crystal & space group & theory & bulk modulus B$_{0}$ [GPa] \\
\hline
Ba12Sr9Zn2Cd9Cu6 & P4/mmm & ML-r2SCAN & 21 \\
TaFe2Zn3 & P4/mmm & ML-r2SCAN & 142 \\
orthorhombic Ba$_{5}$YRe$_{2}$O & No. 36 & ML-r²SCAN+rVV10 & 18 \\
orthorhombic P$_{4}$H$_{4}$N$_{6}$S$_{4}$Zn & No. 19 & ML-r²SCAN+rVV10 & 28 \\